LaOBr (P-1) by ML-r²SCAN → electronic part of the relative permittivity (εel) 3.99
HfO4Sr2 (P21/c), (010) facet, from the bulk band edges by ML-r2SCAN+U → ionization potential (IP) 4.28 eV
Fddd TiSi2(010) covered by Pm-3m HfIr3(100), coincidence cell 3 by ML-r2SCAN+rVV10 (remark: this method failed a lab check) → separation work 5.53 J/m²
H16C15N4O6 (Pca21), (100) facet, from the bulk band edges by ML-r²SCAN → ionization potential (IP) 5.61 eV
Mg(0001)/1L PtS2 junction by ML-r2SCAN+rVV10 → energy per unit area to separate the interface into unrelaxed slabs 2.00 J/m²
interface of GaAsP (P fraction 0.125) with Si, pseudomorphic on Si0.53125Ge0.46875(001) by ML-HSE06 + spin-orbit coupling (remark: this method failed a lab check) → conduction band offset ΔEc (positive if lower in GaAs0.875P0.125) -0.65 eV
Rh(100)/1L BiOI junction by ML-r2SCAN+rVV10 with HSE06 band edges (remark: this method failed a lab check) → φBn -0.39 eV
CaMg2S3 (P-3m1) by ML-GW (G₀W₀@r2SCAN) → predicted Eg 4.69 eV
InGeS3 (P-31m) by ML-r2SCAN+rVV10 → mean κ_lat at room temperature with no phonon–isotope scattering (r2SCAN phonon BTE) 5.6 W/mK
Be4HgP4Zn (P-4m2), (110) facet by ML-RPBE → nitrogen adsorption energy calculated with the RPBE functional 0.48 eV
TiTaOs2 (Fm-3m) by ML-r2SCAN+rVV10 → shear modulus of elasticity 113 GPa
Mg8Sb16Sn7Tc (P-4), missing Sb atom (V(Sb)) by ML-r2SCAN+rVV10 with HSE06 band edges (remark: further charges may be stable) → ε(0/1+) − Ev 0.22 eV
ZnO(10-10) covered by CoSi2 by ML-r2SCAN with HSE06 band edges (remark: this method failed a lab check) → φBn -0.15 eV
N4Ti3 (I-43d) by ML-r²SCAN → mean κ_lat at room temperature with no phonon–isotope scattering (r2SCAN phonon BTE) 7.7 W/mK
C2CaMgO6 (R-3), Gd substitutional on Ca (Gd(Ca)) by ML-r2SCAN with HSE06 band edges (remark: further charges may be stable; 4f levels left out) → acceptor ionization energy (1-/0) 5.84 eV
AgS2Sc (P21/c), Ag-on-Sc antisite defect (Ag(Sc)) by ML-r2SCAN with HSE06 band edges (remark: further charges may be stable) → acceptor ionization energy (1-/0) 0.28 eV